{"formula": "TiNb4Mo3", "sg": "P4mm", "xc": "ML-r²SCAN", "states at Fermi level with spin-orbit coupling [per eV per atom]": 0.98}
{"formula": "Y3Co3SiS9O2", "sg": "Pnma, No. 62", "case": "at 300 K", "xc": "ML-r²SCAN", "median lifetime (heat carriers) [ps]": 9.5}